Machine-learning estimates, not calculations

At the estimated HSE06 level, a complex of Mo at a site normally held by Hf and the C_Hf substitutional defect at nearest-neighbour separation in monoclinic HfO2 (space group P21/c) shows a binding energy of the pair in charge state +3 of 0.49 eV.
At the ML-HSE06 level, one N atom in an interstitial position immediately neighbouring interstitial Na in α-quartz SiO2 shows a defect-pair binding energy for N_i(+1) + Na_i(+1) → N_i–Na_i(+2) of -1.13 eV.
At the ML-predicted HSE06 level, Al on Sn's site next to interstitial F in litharge-type SnO shows an equilibrium binding energy at the conduction band's bottom of 0.04 eV.
At the ML-HSE06 level, Lu on Zr's site next to Ta on Zr's site in monoclinic ZrO2 (space group P21/c) shows a binding energy at E_F = the conduction band's bottom of 0.06 eV.
According to ML-HSE06, a nearest-neighbor pair of titanium at an aluminum site and tin in place of one aluminum atom in α-Al2O3 has a binding energy at E_F = the valence band's top of -0.4 eV.
At the ML-predicted HSE06 level, In substituting for Zn and an interstitial Li atom on neighbouring sites in B4 ZnO shows a binding energy (positive if they attract) (In_Zn(+1) + Li_i(+1) → In_Zn–Li_i(+2)) of -0.49 eV.
According to surrogate HSE06, C in place of one O atom paired with a Co interstitial in beta-Ga2O3 has a binding energy associated with C_O(-2) + Co_i(+1) → C_O–Co_i(-1) of 1.51 eV.
At the ML-HSE level, Y on In's site next to interstitial vanadium (V, which isn't a vacancy) in bixbyite In2O3 (space group Ia-3) shows a binding energy (positive if they attract) (Y_In(0) + vanadium_i(+2) → Y_In–vanadium_i(+2)) of 0.11 eV.